ML estimates for real and hypothetical materials (not calculations)

Calculations on Co(0001)/ML PtS2 with ML-r2SCAN+rVV10 yield a Wad (unrelaxed) of 1.61 J/m^2.

With ML-r2SCAN+rVV10 with HSE06 band edges, we obtain for Fddd Ag2SeO4(011) on F-43m SiGe(110) a valence band step from SiGe to Ag2SeO4 of -1.87 eV.